Crystal & Space group & Theory & Colour CIELAB (L*) \\
\hline
Rh$_{5}$RuTl$_{3}$ & Cmcm, #63 & ML-r²SCAN & 83.7 \\
La4Zn3Au9 & P2/m & ML-r²SCAN & 79.7 \\
La$_{3}$Si$_{4}$Na$_{4}$ & Immm, #71 & ML-r²SCAN & 73.4 \\
TbBIr$_{3}$Ru$_{6}$F$_{3}$ & Pm-3m, #221 & ML-r²SCAN & 80.0 \\